Provenance: each value below was estimated by a machine-learned model emulating the named method, and none was calculated or measured. Some random noise has been added.

System: the S interstitial added to a dopant-vacancy complex of composition P4V in germanium (remark: all defects neutral); functional: ML-predicted HSE06; binding energy of the added interstitial: 1.55 eV.
For a system consisting of the nearest-neighbour pair of Zr substituting for Si and substitutional Hf in silicon, the ML-predicted HSE06 pairing energy (isolated neutral defects minus neutral pair, positive if bound) is 2.17 eV.
Using ML-predicted HSE06, we find that the pair binding energy (energy of the isolated neutral defects minus that of the neutral pair) for the N_i defect with C occupying one Ge site as its nearest neighbour in Ge is about 1.4 eV.
If ML-predicted HSE06 is used for an interstitial Ta atom bound to the In2V complex in silicon, the resulting capture energy (drop in energy on adding one neutral interstitial to the neutral cluster) is 2.00 eV.
Result for Au substituting for Si adjacent to Zn occupying one Si site in silicon, ML-predicted HSE06 level, association energy (energy released on pairing, with all species neutral): 1.3 eV.
